Neural-network predictions for real and hypothetical materials

ML-hybrid DFT (HSE06) run on SrBiO(BO3) (space group P42/mcm), La on Sr's site (remark: further charges may be stable) finished: transition level ε(+1/0) measured from the VBM = 3.42 eV
ML-hybrid DFT (HSE06) run on tetragonal SrS3 (space group P-42_1m, No. 113), chlorine dopant on a sulfur site (ClS) (remark: further charges may be stable) finished: transition level ε(+1/0) measured from the VBM = 0.69 eV
ML-hybrid DFT (HSE06) run on HgIn2Se4 (space group I-4), interstitial Se (remark: further charges may be stable) finished: transition level ε(+1/0) measured from the VBM = 0.57 eV
ML-r2SCAN with HSE06 band edges run on rhombohedral ZnTiO3 (space group R-3, No. 148), aluminum dopant on a titanium site (AlTi) (remark: further charges may be stable) finished: transition level ε(+1/0) measured from the VBM = 0.71 eV
ML-r2SCAN+rVV10 with HSE06 band edges run on trigonal Sc2CF2 (space group P-3m1, No. 164), carbon self-interstitial (C_i) (remark: further charges may be stable) finished: transition level ε(+1/0) measured from the VBM = 1.05 eV
ML-r2SCAN with HSE06 band edges run on orthorhombic InVO4, gold dopant on an oxygen site (Au_O) (remark: further charges may be stable) finished: transition level ε(+1/0) measured from the VBM = 2.67 eV
ML-r2SCAN+rVV10 with HSE06 band edges run on tetragonal Ba2OTe (space group P4/nmm, No. 129), fluorine dopant on a tellurium site (FTe) (remark: further charges may be stable) finished: transition level ε(+1/0) measured from the VBM = 2.45 eV
ML-DD-RSH-CAM run on monoclinic MgTeO4 (space group P2/c, No. 13), hydrogen interstitial defect (H_i) (remark: further charges may be stable) finished: transition level ε(+1/0) measured from the VBM = 4.86 eV
ML-r2SCAN with HSE06 band edges run on hexagonal BeS (space group P6_3mc, No. 186), sulfur antisite on the beryllium site (SBe) (remark: further charges may be stable) finished: transition level ε(+1/0) measured from the VBM = 1.11 eV
ML-r2SCAN with HSE06 band edges run on orthorhombic BaZn2O3 (space group Imm2, No. 44), chlorine dopant on an oxygen site (ClO) (remark: further charges may be stable) finished: transition level ε(+1/0) measured from the VBM = 3.14 eV
ML-r2SCAN with HSE06 band edges run on P3N5 (space group C2/c), C on N's site (remark: further charges may be stable) finished: transition level ε(+1/0) measured from the VBM = 0.02 eV
ML-hybrid DFT (HSE06) run on orthorhombic Ba3Al2F12 (space group Pnnm, No. 58), titanium dopant on an aluminum site (TiAl) (remark: further charges may be stable) finished: transition level ε(+1/0) measured from the VBM = 4.29 eV
ML-r2SCAN with HSE06 band edges run on monoclinic Mg3Se2S (space group Cc, No. 9), selenium self-interstitial (Se_i) (remark: further charges may be stable) finished: transition level ε(+1/0) measured from the VBM = 0.74 eV
ML-hybrid DFT (HSE06) run on Ruddlesden–Popper Ba3Sn2O7, vacant oxygen site (VO) (remark: further charges may be stable) finished: transition level ε(+1/0) measured from the VBM = 2.79 eV
ML-hybrid DFT (HSE06) run on orthorhombic Ga2GeO5 (space group Cmcm, No. 63), chlorine dopant on an oxygen site (ClO) (remark: further charges may be stable) finished: transition level ε(+1/0) measured from the VBM = 4.60 eV
ML-hybrid DFT (HSE06) run on triclinic Mg2V2O7, hydrogen interstitial defect (H_i) (remark: further charges may be stable) finished: transition level ε(+1/0) measured from the VBM = 2.49 eV
ML-hybrid DFT (HSE06) run on cubic Ge3N4 (space group Fd-3m, No. 227), oxygen dopant on a nitrogen site (ON) (remark: further charges may be stable) finished: transition level ε(+1/0) measured from the VBM = 3.39 eV
ML-DD-RSH-CAM run on Ca3WO6 (space group R-3), Re on W's site (remark: further charges may be stable) finished: transition level ε(+1/0) measured from the VBM = 3.98 eV
ML-DD-RSH-CAM run on CaMg2As2 (space group P-3m1), Al on Mg's site (remark: further charges may be stable) finished: transition level ε(+1/0) measured from the VBM = 2.09 eV
ML-r2SCAN with HSE06 band edges run on GeO2 (space group P42/mnm), V on Ge's site (remark: further charges may be stable) finished: transition level ε(+1/0) measured from the VBM = 1.75 eV
ML-DD-RSH-CAM run on monoclinic FeAsTe (space group P2_1, No. 4), iron self-interstitial (Fe_i) (remark: further charges may be stable) finished: transition level ε(+1/0) measured from the VBM = 0.82 eV
ML-r2SCAN with HSE06 band edges run on orthorhombic Li3PO4 (space group Pmn2_1, No. 31), iodine dopant on an oxygen site (IO) (remark: further charges may be stable) finished: transition level ε(+1/0) measured from the VBM = 5.12 eV
ML-hybrid DFT (HSE06) run on Ti3O3N2 (space group Cmcm), interstitial H (remark: further charges may be stable) finished: transition level ε(+1/0) measured from the VBM = 2.81 eV
ML-hybrid DFT (HSE06) run on alpha-Gd2Si2O7, lithium dopant on a gadolinium site (LiGd) (remark: further charges may be stable) finished: transition level ε(+1/0) measured from the VBM = 0.76 eV
ML-hybrid DFT (HSE06) run on cubic ordered BeSe0.75S0.25 (space group P-43m, No. 215), selenium self-interstitial (Se_i) (remark: further charges may be stable) finished: transition level ε(+1/0) measured from the VBM = 0.61 eV
ML-hybrid DFT (HSE06) run on LaMgVO5 (space group P21/c), La vacancy (remark: further charges may be stable) finished: transition level ε(+1/0) measured from the VBM = 1.37 eV
ML-hybrid DFT (HSE06) run on trigonal AuScSeS (space group P3m1, No. 156), selenium antisite on the gold site (SeAu) (remark: further charges may be stable) finished: transition level ε(+1/0) measured from the VBM = 0.59 eV
ML-hybrid DFT (HSE06) run on YScO3 (space group P63cm), Cl on O's site (remark: further charges may be stable) finished: transition level ε(+1/0) measured from the VBM = 4.40 eV
ML-hybrid DFT (HSE06) run on monoclinic Ag2CdSnSeS3 (space group Cm, No. 8), barium dopant on a silver site (BaAg) (remark: further charges may be stable) finished: transition level ε(+1/0) measured from the VBM = 1.11 eV
ML-DD-RSH-CAM run on monoclinic RuO(SO4) (space group C2/c, No. 15), oxygen self-interstitial (O_i) (remark: further charges may be stable) finished: transition level ε(+1/0) measured from the VBM = 1.42 eV
ML-hybrid DFT (HSE06) run on monoclinic Nd2O2(O2) (space group C2/m, No. 12), indium dopant on an oxygen site (InO) (remark: further charges may be stable; 4f levels left out) finished: transition level ε(+1/0) measured from the VBM = 2.93 eV
ML-hybrid DFT (HSE06) run on triclinic ZnTaO3F (space group P-1, No. 2), aluminum dopant on a zinc site (AlZn) (remark: further charges may be stable) finished: transition level ε(+1/0) measured from the VBM = 5.04 eV